Machine-learned estimates follow: all values approximate what the named method would give, and none is a calculation or measurement. Some random noise has been added.

In the case of a defect pair of copper on the tungsten site and lanthanum on the tungsten site in 2H-WSe2, the complex binding energy for neutral pair from neutral constituents (positive means attraction) from estimated hybrid DFT (HSE06) is 0.98 eV.
Going by estimated hybrid DFT (HSE06), the association energy (neutral pair from neutral constituents, isolated defects minus complex) for a vacancy of S next to Bi on Mo's site in 2H-MoS2 (P63/mmc) should be about 1.9 eV.
Q: What is the estimated DFT (r2SCAN) segregation energy (dopant energy at the best interface site minus that inside the semiconductor) for interstitial Cu placed at the TiN-on-Si(111) interface (remark: an idealized interface)? A: about -1.31 eV.
Entry for Co(Si)-Mn(Si) in zinc-blende SiGe (ordered arrangement of the alloy atoms): estimated hybrid DFT (HSE06) binding energy (positive if they attract) (between neutral defects) = 0.8 eV.
Applied to the P_O–Na_i center in rutile GeO2 (P4_2/mnm, tetragonal), estimated hybrid DFT (HSE06) gives the association energy (energy released on pairing) for neutral defects as 1.8 eV.
The predicted relaxed separation energy per unit area for the Al3Sc(111)/AlF3(01-12) (rhombohedral trifluoride type) interface after the addition of 9.7 atoms/nm² of B (remark: not checked against measurements), using estimated DFT (r2SCAN), is about 0.4 J/m².
Estimated DFT (r2SCAN) predicts the segregation energy (best interface site versus semiconductor bulk, negative values favour pile-up) for an interface between a-Hf0.5Zr0.5O1.45N0.36 and Si(001) containing In on the Si sublattice (remark: an idealized interface; a learned potential made the glass) to be -0.8 eV.
For a system consisting of Zn substituting for Si at the junction of Sc3Si5 and SiGe(110) (remark: an idealized interface), the estimated DFT (r2SCAN) interface segregation energy (referenced to the dopant inside the semiconductor, negative if the best interface site attracts it) is about -1.0 eV.
As for Ru(0001) on TiSi2(010) (C54 structure) with 13.5 C atoms per square nanometre where the two meet (remark: not checked against measurements), the relaxed adhesion energy (work per area to split the interface, minimized over which surface keeps the impurity) with estimated DFT (r2SCAN) comes out at 2.7 J/m².
If estimated DFT (r2SCAN) is used for Sn(100) deposited over N at a coverage of 0.25 ML on B-terminated ScB2(11-21) (aluminium diboride type) (remark: not checked against measurements), the resulting relaxed separation work (lower of the values for leaving the impurity on the film or on the substrate) is 1.8 J/m².
Here the best-site segregation energy for an interface between AuCu and Si(001) containing a single Ta interstitial (remark: an idealized interface) is given by estimated DFT (r2SCAN) as -1.9 eV.
